Estimates for ideal, clean interfaces

| Crystal | Theory | Remark | Result |
|---|---|---|---|
| hexagonal Ti (0001)/orthorhombic NbB (001) | ML-r2SCAN+rVV10 | - | ideal work of separation (W_sep) 5 J m-2 |
| rhombohedral LiPb (10-11)/tetragonal Hf3Ge2 (100) | ML-r2SCAN+rVV10 | - | ideal work of separation (W_sep) 2.2 J m-2 |
| orthorhombic La2TiO5 (100)/rhombohedral RbLaO2 (10-14) | ML-r2SCAN+rVV10 | - | ideal work of separation (W_sep) 1.2 J m-2 |
| Pm-3m CoGa(111) on Cmcm InI(010) | ML-r2SCAN+rVV10 | this method failed a lab check: work of separation | ideal work of separation (W_sep) 1.6 J m-2 |
| Re (0001) deposited on Sn-terminated orthorhombic perovskite-type CaSnO3 (010) | ML-r2SCAN+rVV10 | this method failed a lab check: a work of adhesion's change between two substrates | separation work 2.6 J m-2 |
| cubic HoAs (100)/tetragonal SnO (001) | ML-r2SCAN+rVV10 | this method failed a lab check: work of separation | ideal work of separation (W_sep) 0.5 J m-2 |
| cubic SrTe (100)/hexagonal ZnO (10-10) | ML-r2SCAN+rVV10 | - | ideal work of separation (W_sep) 0.9 J m-2 |
| tetragonal BaSrTi2O6 (110) [perovskite (100)]/tetragonal InGaAs2 (001) [zincblende (100)] | ML-r2SCAN+rVV10 | - | ideal work of separation (W_sep) 1.4 J m-2 |
| Sb (0001) deposited on CuAl2-type Ta2Si (112) | ML-r2SCAN+rVV10 | this method has passed no lab check, and failed one on pairs that react | separation work 1.6 J m-2 |
| cubic ScPd3 (100)/cubic CdF2 (111) | ML-r2SCAN+rVV10 | this method failed a lab check: work of separation | ideal work of separation (W_sep) 1.5 J m-2 |
| Fm-3m ZrO2(110) on C2/c SnNb2O6(100) | ML-r2SCAN+rVV10 | - | ideal work of separation (W_sep) 1.3 J m-2 |
| tetragonal ZnSiAs2 (110)/rhombohedral RbLaO2 (10-14) | ML-r2SCAN+rVV10 | - | ideal work of separation (W_sep) 0.4 J m-2 |
| hexagonal YbSi2 (11-21)/cubic BAs (110) | ML-r2SCAN+rVV10 | this method failed a lab check: work of separation | ideal work of separation (W_sep) 2 J m-2 |
| cubic TmTl (110)/hexagonal TiB2 (0001) | ML-r2SCAN+rVV10 | - | ideal work of separation (W_sep) 3.5 J m-2 |
| tetragonal Ba2Nb5O9 (001)/cubic CuI (100) | ML-r2SCAN+rVV10 | this method failed a lab check: work of separation | ideal work of separation (W_sep) 0.9 J m-2 |
| cubic TiRe (110)/orthorhombic NaMgF3 (001) | ML-r2SCAN+rVV10 | this method failed a lab check: work of separation | ideal work of separation (W_sep) 1 J m-2 |